Estimated by a model fitted to DFT

surrogate HSE06 run on 4H-SiC, N_C-Sb_C pair finished: binding energy (Fermi level at the conduction band's bottom) = 0.56 eV
surrogate HSE06 run on monoclinic ZrO2, Nb_Zr substitutional defect directly beside W occupying one Zr site finished: charge-conserving binding energy for Nb_Zr(-1) + W_Zr(-1) → Nb_Zr–W_Zr(-2) = -0.08 eV
estimated HSE06 run on silicon, magnesium substituting for silicon next to nitrogen replacing a silicon atom finished: binding energy for Mg_Si(-1) + N_Si(0) → Mg_Si–N_Si(-1) = 2.5 eV
ML-HSE06 run on theta-Al2O3, Hf_Al-Mo_Al pair finished: binding energy (positive if they attract) (Hf_Al(+1) + Mo_Al(+2) → Hf_Al–Mo_Al(+3)) = -0.88 eV
ML-estimated HSE06 run on HfO2 in Pca21, W_Hf substitutional defect and the W_Hf substitutional defect on neighbouring sites finished: reaction energy gain for W_Hf(-1) + W_Hf(-1) → W_Hf–W_Hf(-2) = 0.36 eV
surrogate HSE06 run on zinc-blende InP, vacancy left by a missing P atom and the N-on-P substitution on neighbouring sites finished: binding energy evaluated at mid-gap = 0.14 eV
ML-estimated HSE06 run on β-Si3N4, interstitial sodium beside tantalum at a silicon site finished: binding energy at E_F = the valence band's top = -0.37 eV
surrogate HSE06 run on beta-Ga2O3 in C2/m, B occupying one Ga site paired with Y substituting for Ga at nearest-neighbour distance finished: fixed-charge binding energy for B_Ga(0) + Y_Ga(0) → B_Ga–Y_Ga(0) = 0.37 eV
ML-predicted HSE06 run on bixbyite In2O3, substitutional C on the O site as a nearest neighbour of one Be atom in an interstitial position finished: complex binding energy, C_O(+4) + Be_i(+2) → C_O–Be_i(+6) = -2.37 eV